Machine-learning estimates, not calculations

Task: estimate the ML-r2SCAN+rVV10 result for a rhombohedral indium monoselenide (0001)/orthorhombic indium monosulfide (101) stack.
Answer: ideal work of separation 0.27 J m-2

Task: estimate the ML-r2SCAN+rVV10 result for a hexagonal AlTi4N3(0001)/tetragonal InGaSb2(001) [zincblende (100)] stack (remark: this method failed a lab check: work of separation).
Answer: ideal work of separation 2.93 J m-2

Task: estimate the ML-r2SCAN+rVV10 result for an orthorhombic divanadium carbide (010)/cubic silver oxide (110) stack (remark: this method failed a lab check: work of separation).
Answer: ideal work of separation 4.62 J m-2

Q: What does ML-r2SCAN+rVV10 give for a hexagonal molybdenum phosphide (10-10)/cubic silver hexafluoroantimonate (100) stack (remark: this method failed a lab check: work of separation)?
A: The ideal work of separation is 0.91 J m-2.

Q: What does ML-r2SCAN+rVV10 give for I4/mmm Pa(110) on I41/amd ScVO4(101) (remark: this method failed a lab check: work of separation)?
A: The ideal work of separation is 2.8 J m-2.

Q: What does ML-r2SCAN+rVV10 give for a tetragonal Nb3B2(100)/hexagonal aluminum diboride (0001) stack?
A: The ideal work of separation is 4.56 J m-2.

Task: estimate the ML-r2SCAN+rVV10 result for a cubic FeCo(110)/hexagonal cadmium selenide (10-10) stack (remark: this method failed a lab check: work of separation).
Answer: ideal work of separation 1.36 J m-2

Q: What does ML-r2SCAN+rVV10 give for an orthorhombic Ru2Si(010)/cubic lead selenide (100) stack (remark: this method failed a lab check: work of separation)?
A: The ideal work of separation is 1.64 J m-2.

Task: estimate the ML-r2SCAN+rVV10 result for a hexagonal chromium aluminum carbide (0001)/cubic LiGa(111) stack.
Answer: ideal work of separation 2.85 J m-2

Q: What does ML-r2SCAN+rVV10 give for Pm-3m TbHg(111) on Fm-3m Al(100)?
A: The ideal work of separation is 2.15 J m-2.

Q: What does ML-r2SCAN+rVV10 give for Fd-3m YIr2(110) on R-3m RbLaS2(10-14) (remark: this method failed a lab check: work of separation)?
A: The ideal work of separation is 1.6 J m-2.

Task: estimate the ML-r2SCAN+rVV10 result for a rhombohedral sodium bismuthate (0001)/orthorhombic BiGaO3(010) stack.
Answer: ideal work of separation 0.62 J m-2

Task: estimate the ML-r2SCAN+rVV10 result for a cubic rubidium bromide (100)/cubic zinc selenide (110) stack.
Answer: ideal work of separation 0.24 J m-2

Task: estimate the ML-r2SCAN+rVV10 result for a cubic holmium monosulfide (100)/orthorhombic Ir2Si(100) stack.
Answer: ideal work of separation 2.96 J m-2

Q: What does ML-r2SCAN+rVV10 give for a cubic gold(100)/rhombohedral NaHoS2(10-11) stack (remark: this method failed a lab check: work of separation)?
A: The ideal work of separation is 0.93 J m-2.

Q: What does ML-r2SCAN+rVV10 give for the interface between silver(111) and rock salt-type niobium nitride (001) (remark: this method has passed no lab check, and failed one on pairs that react)?
A: The ideal work of separation is 1.63 J m-2.

Q: What does ML-r2SCAN+rVV10 give for a cubic copper(100)/rhombohedral MgAl2Se4(0001) stack (remark: this method failed a lab check: work of separation)?
A: The ideal work of separation is 0.56 J m-2.

Q: What does ML-r2SCAN+rVV10 give for a cubic rhodium silicide (110)/rhombohedral Y6WO12(01-12) stack (remark: this method failed a lab check: work of separation)?
A: The ideal work of separation is 1.9 J m-2.

Q: What does ML-r2SCAN+rVV10 give for Al(001) on Ti2N(101) (anti-rutile structure) (remark: this method has passed no lab check, and failed one on pairs that react)?
A: The ideal work of separation is 2.93 J m-2.

Task: estimate the ML-r2SCAN+rVV10 result for the interface between silver(001) and anti-CdI2-type diniobium carbide (01−11) (remark: this method has passed no lab check, and failed one on pairs that react).
Answer: ideal work of separation 2.39 J m-2

Q: What does ML-r2SCAN+rVV10 give for Cmcm InBr(010) on P4/mmm K2PdCl4(001)?
A: The ideal work of separation is 0.29 J m-2.

Task: estimate the ML-r2SCAN+rVV10 result for the interface between vanadium(110) and B-type pentoxide-type niobium pentoxide (111) (remark: this method failed a lab check: a work of adhesion's change between two substrates).
Answer: ideal work of separation 3.29 J m-2

Task: estimate the ML-r2SCAN+rVV10 result for a hexagonal Sc5Si3(10-10)/monoclinic bismuth scandate (010) stack (remark: this method failed a lab check: work of separation).
Answer: ideal work of separation 3.84 J m-2

Q: What does ML-r2SCAN+rVV10 give for P6222 TaGe2(10-11) on Cmcm LaRh(001)?
A: The ideal work of separation is 2.68 J m-2.